Output of a DFT surrogate for materials that may not exist:

With ML-r2SCAN meta-GGA, we obtain for Hf8Zn7Cu16Ag (Fm-3m, #225) a DOS at EF with SOC of 0.448 per eV per atom.
With ML-r2SCAN meta-GGA, we obtain for VSiSn (Pnma) a DOS at EF with SOC of 0.446 per eV per atom.
Calculations on Y6BiAs2Se3 (C2/m, #12) with ML-r2SCAN+rVV10 yield a DOS at EF with SOC of 0.336 per eV per atom.
With ML-r2SCAN meta-GGA, we obtain for Mg6AgSn8PtAu (C2/m, #12) a DOS at EF with SOC of 0.341 per eV per atom.
Calculations on Y2Rh3PtSb4 (P-4m2, #115) with ML-r2SCAN meta-GGA yield a DOS at EF with SOC of 0.528 per eV per atom.
Calculations on Bi4Te2Se (P-3m1, #164) with ML-r2SCAN meta-GGA yield a DOS at EF with SOC of 0.0324 per eV per atom.
With ML-r2SCAN meta-GGA, we obtain for Mg3Rh3Si (R-3m, #166) a DOS at EF with SOC of 0.184 per eV per atom.
With ML-r2SCAN meta-GGA, we obtain for BaAg8As4 (I4/m, #87) a DOS at EF with SOC of 0.296 per eV per atom.